Estimates from a network trained on simulations for possibly hypothetical materials (not simulated directly)

formula & symmetry & system & theory & remark & result \\
\hline
Ni3Mn3S8 & R-3m & S and Ni on each other's sites, charge: 0 & ML-DFT-r2SCAN & - & energy to exchange two nearby atoms 2.66 eV \\
P63/mmc Mg(0001) on I41/amd ZrSiO4(110) & - & - & ML-r2SCAN+rVV10 & this method failed a lab check & work of separation 0.82 J/m² \\
MoSi-terminated Mo$_{3}$Si(001)/Cd(0001) interface & - & - & ML-r2SCAN+rVV10 & this method failed a lab check & work of separation 2.11 J/m² \\
K$_{4}$AuBrCl$_{2}$ & No. 139 & - & ML-r2SCAN+rVV10 & - & estimated band gap 3.65 eV \\
CdTe$_{0.875}$Se$_{0.125}$/CdTe heterojunction on a (110) CdTe substrate & - & - & ML-HSE06 + SOC & this method failed a lab check & hole barrier from the first layer into the second -0.04 eV \\
cesium hexachlorostannate & No. 225 & (111) surface plane, from the bulk band edges & ML-DFT-HSE06 & - & ionization energy 7.73 eV \\
trirutile nickel antimonate & - & - & ML-r2SCAN+U & without LO-TO splitting & highest zone-center phonon frequency 802 cm-1 \\
Au(111) on BeO(11−20) (wurtzite structure) & - & - & ML-r2SCAN+rVV10 with HSE06 band edges & - & electron barrier 5.69 eV \\
β-Al$_{0.25}$In$_{0.5}$Ga$_{1.25}$O$_{3}$/β-AlGa$_{0.75}$In$_{0.25}$O$_{3}$ heterojunction on a (−201) β-Ga$_{2}$O$_{3}$ substrate & - & - & an ML model of a dielectric-dependent hybrid + SOC & this method failed a lab check & hole barrier from the first layer into the second 0.44 eV \\
titanium zirconium oxide Ti$_{2}$ZrO$_{6}$ & No. 2 & - & ML-DFT-HSE06 & without LO-TO splitting & highest zone-center phonon frequency 848 cm-1 \\
glassy Ge$_{33}$Te$_{30}$Ga$_{23}$S$_{11}$Sb$_{3}$ & - & - & an ML model of a learned potential & - & density 4.92 g/cm³ \\
TiCrB4 & Immm & - & ML-DFT-r2SCAN & - & estimated band gap 0.00 eV \\
Pb$_{6}$SiO$_{8}$ & No. 7 & manganese atom occupying a silicon lattice site & an ML model of the study of a defect (r2SCAN, against HSE06's band edges) & further charges may be stable & defect's formation energy in mid-gap, under the growth that favours it 0.70 eV \\
Ni4B3 on AlGaN2(0001) & - & - & ML-r2SCAN with HSE06 band edges & this method failed a lab check & electron barrier 2.16 eV \\
Ti$_{2}$Ga$_{4}$Te$_{8}$Pt$_{3}$Au$_{4}$ & No. 11 & - & ML-r2SCAN+rVV10 & - & estimated band gap 0.00 eV \\
glassy ZnO-In$_{2}$O$_{3}$-SnO$_{2}$ (23.8 mol% SnO$_{2}$ and 19 mol% In$_{2}$O$_{3}$, balance ZnO) & - & - & ML-r2SCAN+rVV10 & a learned potential made the glass & Young's modulus 107 GPa \\
La$_{4}$GaFeTi$_{2}$Ge$_{2}$N$_{6}$ & No. 115 & - & ML-DFT-r2SCAN & - & bulk modulus 121 GPa \\
ordered Sc$_{2}$Se$_{0.5}$S$_{2.5}$ & No. 12 & hydrogen in an interstitial position & ML-DFT-HSE06 & further charges may be stable & transition level above valence band (+1/0) 0.94 eV \\
silver zinc nickel chloride AgZnNiCl$_{6}$ & No. 15 & - & ML-r2SCAN+U & without LO-TO splitting & highest zone-center phonon frequency 296 cm-1 \\
europium hafnium oxide Eu$_{2}$HfO$_{5}$ & No. 15 & neutral oxygen-site vacancy, O-rich regime & ML-DFT-r2SCAN & - & formation energy 4.17 eV \\
AlGeTaO₆ & #102 & - & ML-r2SCAN+U & without LO-TO splitting & highest zone-center phonon frequency 872 cm-1 \\
RbThAsS & R3m & - & ML-DFT-HSE06 & - & estimated band gap 1.98 eV \\
rubidium scandium indium oxide Rb$_{2}$Sc$_{2}$In$_{2}$O$_{7}$ & No. 162 & - & ML-DFT-HSE06 & - & estimated band gap 4.24 eV \\
amorphous Si58Ta38Y4 oxynitride with 6% N & - & - & ML-DFT-HSE06 & a learned potential made the glass & estimated gap with tail states 4.35 eV \\